Machine-learning estimates, not calculations

| Compound | Symmetry | Case | Functional | Remark | Result |
|---|---|---|---|---|---|
| HfO2 | Pca21 | migration of interstitial rhenium, polar orthorhombic, charge 0 | ML-estimated r2SCAN | - | migration barrier 2.25 eV |
| 4H-SiC | - | interstitial K beside Sc in place of one Si atom | ML-HSE06 | shallow levels aren't counted | ε(+1/0) above the valence band maximum 0.15 eV |
| θ-Al2O3 | - | substitutional I on the O sublattice diffusing with a O vacancy with charge +3 | estimated r2SCAN | - | activation energy for migration 2.64 eV |